ML-r2SCAN on a learned potential's paths predicts that magnesium hopping between interstitial positions in AuPtZr2MgSe8 (P4/mmm, No. 123) (path: the easiest) has a diffusion barrier of 0.69 eV. ML-r2SCAN+rVV10 on a learned potential's paths predicts that barium vacancy (V_Ba) diffusion in BaTe (barium monotelluride) (Fm-3m, No. 225) (ion charge: 2, path: the easiest) has a diffusion barrier of 1.73 eV. ML-r2SCAN on a learned potential's paths predicts that Cs migration by the vacancy mechanism in Cs2BiSb (P212121) (charge: 3, path: the easiest) has a diffusion barrier of 0.30 eV. ML-r2SCAN on a learned potential's paths predicts that calcium vacancy (V_Ca) diffusion in In2MnCa (Cmcm, No. 63) (path: the easiest) has a diffusion barrier of 1.15 eV. ML-r2SCAN on a learned potential's paths predicts that lanthanum hopping between interstitial positions in AgCuULa (I4/mmm, No. 139) (path: the easiest) has a diffusion barrier of 0.28 eV. ML-r2SCAN on a learned potential's paths gives cobalt vacancy (V_Co) diffusion in NpCoBaO5 (C2/c, No. 15) (ion charge: 2, path: the easiest) a diffusion barrier of 1.38 eV. ML-r2SCAN on a learned potential's paths gives zinc vacancy (V_Zn) diffusion in Zn2YB (P6222, No. 180) (path: the easiest) a diffusion barrier of 0.58 eV. ML-HSE06 on a learned potential's paths predicts that sulfur hopping between interstitial positions in Np2NaK3S6 (C2/m, No. 12) (path: the easiest) has a diffusion barrier of 0.77 eV.